Calculated results with some random noise added

Formula & Symmetry & System & Method & Remark & Result \\
\hline
C & Fd-3m & interstitial silicon diffusion, diamond-cubic, charge 0, unpaired electrons: 2 & approximate r2SCAN & If the spin changes on the way, to 0 unpaired electrons, the barrier in r2SCAN could be as low as 4.75 eV; If the spin changes on the way, to 0 unpaired electrons, the barrier in HSE06 could be as low as 4.83 eV, or lower if opposite spins part & migration barrier (in all three dimensions) 6.83 eV \\
GaAs & F-43m & Ti in interstitial configuration, q = +1, zinc-blende, unpaired electrons: 3 & approximate r2SCAN & - & migration barrier (in all three dimensions) 1.13 eV \\
GaP & F-43m & Li_int(+1), zinc-blende & approximate HSE06 & - & migration barrier (in all three dimensions) 0.99 eV \\
cuprite Cu2O & - & S(i), q = 0, unpaired electrons: 2 & approximate r2SCAN & - & rate-limiting migration barrier (in all three dimensions) 0.93 eV \\
3C-SiC & - & La interstitial with charge +3 & approximate r2SCAN & - & migration enthalpy (in all three dimensions) 3.61 eV \\
CaF2 & Fm-3m & Cu_int with charge +1, fluorite-type & approximate r2SCAN & - & migration barrier (in all three dimensions) 1.52 eV \\
SnO2 & P42/mnm & interstitial Ta atom [+3], rutile & approximate r2SCAN & At the lowest form or the saddle a carrier is only weakly bound, and spreads over much of the supercell & rate-limiting migration barrier (within the (0 0 1) plane) 1.95 eV \\
ZrO2 & P21/c & F on the O site paired with a O vacancy with charge +1, monoclinic & approximate r2SCAN & - & diffusion barrier (within the (1 0 0) plane) 2.27 eV \\